Estimated by a model fitted to DFT

ML-HSE06 gives Re on B's site next to interstitial H in c-BN a binding energy (positive if they attract) (Re_B(+2) + H_i(+1) → Re_B–H_i(+3)) of -0.95 eV.
estimated HSE06 gives a nearest-neighbor pair of W on the Ga site and a Sr atom occupying a Ga site in wurtzite GaN a binding energy (Fermi level at the valence band's top) of 0.7 eV.
surrogate HSE06 gives a complex of substitutional Be on the Hf sublattice and W on the Hf site in monoclinic HfO2 a pair binding energy at total charge -3 of -0.21 eV.
ML-predicted HSE06 gives C on O's site next to a vacancy of O in rhombohedral LaAlO3 a pair binding energy (C_O(+2) + v_O(+2) → C_O–v_O(+4)) of 0.28 eV.
ML-predicted HSE06 gives a complex of a F atom occupying an O site and substitutional Ge on the Ti sublattice in rutile (TiO2) a complex binding energy for total charge +1 of -0.03 eV.
ML-predicted HSE06 predicts that a complex of Mo substituting for In and a F interstitial in zinc-blende InP (F-43m) has a binding energy of the neutral pair of 1.44 eV.
ML-estimated HSE06 gives the Sn_Si substitutional defect with substitutional Ti on the Hf site as its nearest neighbour in zircon-type HfSiO4 a binding energy (positive if they attract) (Sn_Si(-2) + Ti_Hf(-1) → Sn_Si–Ti_Hf(-3)) of -0.09 eV.
estimated HSE06 predicts that the 1NN complex of interstitial Ni with Ca occupying one Al site in α-Al2O3 has a defect-pair binding energy for Ca_Al(-1) + Ni_i(+2) → Ca_Al–Ni_i(+1) of 1.22 eV.
ML-predicted HSE06 gives the 1NN complex of Mg at a site normally held by Ge with Lu on the Ge sublattice in quartz-type GeO2 a neutral-state association energy of 2.15 eV.
estimated HSE06 gives the Y-on-Zr substitution paired with a single S atom replacing O at nearest-neighbour distance in HfZrO4 (Pc) (an ordered alloy) a stabilization energy of the pair in S_O(+8) + Y_Zr(-1) → S_O–Y_Zr(+7) of 1.61 eV.
ML-estimated HSE06 gives substitutional Mo on the La sublattice next to an extra, interstitial Cu atom in hexagonal La2O3 a binding energy (positive if they attract) (Mo_La(+3) + Cu_i(+1) → Mo_La–Cu_i(+4)) of 0.34 eV.
estimated HSE06 predicts that a complex of a P_Si substitution and a Ni_i interstitial in diamond cubic Si (Fd-3m) has a binding energy (positive if they attract) (P_Si(+1) + Ni_i(0) → P_Si–Ni_i(+1)) of -0.08 eV.
ML-estimated HSE06 gives the Fe_In-Si_In complex in c-In2O3 a binding energy of the +2 complex of 0.08 eV.
ML-HSE06 gives the C_O-K_i pair in wurtzite BeO a neutral complex dissociation energy of 6.32 eV.
ML-estimated HSE06 predicts that P on O's site next to Ti on Ga's site in β-Ga2O3 has a reaction energy gain for P_O(+5) + Ti_Ga(+1) → P_O–Ti_Ga(+6) of -1.42 eV.
ML-HSE06 predicts that the Co_i-N_i complex in 4H-SiC has a binding energy in the neutral charge state of 2.37 eV.
surrogate HSE06 predicts that a single F interstitial and As substituting for Zr side by side in monoclinic ZrO2 has a binding energy for As_Zr(-3) + F_i(-1) → As_Zr–F_i(-4) of -0.16 eV.
surrogate HSE06 predicts that the O_Sb-Y_Ga pair in cubic GaSb has a binding energy in the neutral charge state of 1.02 eV.
ML-predicted HSE06 gives N on O's site next to N on O's site in litharge-type SnO a fixed-charge binding energy (q = -1) of 0.22 eV.
estimated HSE06 predicts that interstitial C next to interstitial F in alpha-quartz SiO2 has an association energy for C_i(+1) + F_i(-1) → C_i–F_i(0) of 2.32 eV.
ML-HSE06 gives a missing Ga atom beside Sr at a Ga site in InGaZnO4 (P2/m) (an ordered alloy) a binding energy (attraction positive) for Sr_Ga(+1) + v_Ga(0) → Sr_Ga–v_Ga(+1) of 2.34 eV.
ML-estimated HSE06 predicts that the 1NN complex of Hf occupying one Ga site with C occupying one As site in zinc-blende GaAs has a binding energy (positive if they attract) (C_As(-1) + Hf_Ga(+1) → C_As–Hf_Ga(0)) of 0.5 eV.
ML-predicted HSE06 predicts that a single N interstitial in the first coordination shell of the N interstitial in Ge-I has a binding energy when E_F lies at the conduction band's bottom of 2.39 eV.
ML-estimated HSE06 predicts that Al substituting for Si next to O occupying one N site in β-Si3N4 has an energy gain upon Al_Si(-1) + O_N(+1) → Al_Si–O_N(0) of 1.3 eV.